Estimated by a model fitted to DFT

[estimated r²SCAN] SiC in P63mc, vacancy-assisted diffusion of substitutional I on C sites, 4H, q=-2: migration barrier = 4.28 eV
[estimated HSE] lithium tantalum oxide (LiTaO3) in R3c, Br_i migration, rhombohedral, q=+1: migration barrier = 1.06 eV
[ML-HSE] cadmium telluride (CdTe) in F-43m, F_i migration, zinc-blende, q=-1: migration barrier = 0.85 eV
[ML-predicted r²SCAN] zirconium oxide (ZrO2) in P21/c, Se_i migration, monoclinic, q=0: migration barrier = 1.85 eV
[estimated r²SCAN] HfSiO4 in I41/amd, Pt_i migration, zircon-type, q=+1: migration barrier = 0.77 eV
[ML-predicted r²SCAN] zinc sulfide (ZnS) in F-43m, vacancy-assisted diffusion of substitutional Br on S sites, zinc-blende, q=+3: migration barrier = 1.62 eV
[surrogate HSE] InP in F-43m, Ni migration by the interstitial mechanism, zinc-blende, charge 0: migration barrier = 0.74 eV
[estimated HSE] ZrSiO4 in I41/amd, As_i migration, zircon-type, q=+3: migration barrier = 1.32 eV